Estimated by a model fitted to DFT

Crystal & Method & Remark & Result \\
\hline
α-W(110)/Ag$_{2}$BaSnS$_{4}$(010) junction & ML-r²SCAN+rVV10 & this method failed a lab check: work of separation & interface separation energy 2.36 J/m2 \\
K(110) on NbC(110) (rock salt structure) & ML-r²SCAN+rVV10 & this method has passed no lab check, and failed one on pairs that react & work of interfacial separation per unit area 1.15 J/m2 \\
ThN(100)/cubic CdS(100) junction & ML-r²SCAN+rVV10 & this method failed a lab check: work of separation & interface separation energy 1.56 J/m2 \\
Pnma Nb2C(201) on P4/nmm TaMoN(001) & ML-r²SCAN+rVV10 & - & interface separation energy 3.34 J/m2 \\